ML estimates for real and hypothetical materials (not first-principles results)

[ML-r2SCAN+rVV10 with HSE06 band edges] AgMg(110) on Li2SiO3(100) (lithium metasilicate structure): φBn = 2.42 eV
[ML-r2SCAN+rVV10 with HSE06 band edges] ilmenite-structured ZnTiO3 (10−14) covered by Pt (111): φBn = 2.04 eV
[ML-r2SCAN+rVV10 with HSE06 band edges] Ag(111) on YAlO3(010) (orthorhombic perovskite structure): φBn = 4.25 eV
[ML-r2SCAN+rVV10 with HSE06 band edges] fluorite-structured CaF2 (111) covered by Mo (110): φBn = 3.23 eV
[ML-r2SCAN+rVV10 with HSE06 band edges] Rh(001) on TeO2(100) (paratellurite structure): φBn = 2.22 eV
[ML-r2SCAN+rVV10 with HSE06 band edges] Co(0001) on Ca-ended CaSnO3(010) (orthorhombic perovskite structure): φBn = 0.52 eV
[ML-r2SCAN+rVV10 with HSE06 band edges] cubic perovskite-structured KTaO3 (110) covered by Bi (0001): φBn = -0.24 eV
[ML-r2SCAN+rVV10 with HSE06 band edges] BN (0001) (layered boron nitride type) covered by Re (0001): φBn = 2.82 eV
[ML-r2SCAN+rVV10 with HSE06 band edges] A-type sesquioxide-structured La2O3 (0001) covered by Rh (001): φBn = 2.49 eV
[ML-r2SCAN+rVV10 with HSE06 band edges] Fe(110) on Sn-ended SrSnO3(010) (orthorhombic perovskite structure): φBn = 0.58 eV
[ML-r2SCAN+rVV10 with HSE06 band edges] monazite-structured LaPO4 (010) covered by Au (001): φBn = 4.28 eV
[ML-r2SCAN+rVV10 with HSE06 band edges] rock salt-structured NaCl (110) covered by TiAl (101): φBn = 1.69 eV